Estimated by a model fitted to DFT

Task: estimate the ML-estimated HSE06 result for Y in place of one Ga atom beside Mg substituting for Ga in wurtzite GaN.
Answer: binding energy (positive if they attract) (between neutral defects) 0.08 eV

Q: What does ML-predicted HSE06 give for the Se_O-K_i complex in quartz (SiO2) [P3221]?
A: The binding energy of the complex formed via Se_O(0) + K_i(-1) → Se_O–K_i(-1) is 0.97 eV.

Q: What does ML-HSE06 give for a nearest-neighbor pair of W on the Al site and N replacing an O atom in α-Al2O3?
A: The fixed-charge binding energy (q = -3) is -0.64 eV.

Task: estimate the ML-HSE06 result for the Al_Hf-Cr_i pair in monoclinic HfO2.
Answer: equilibrium binding energy at the conduction band's bottom 0.14 eV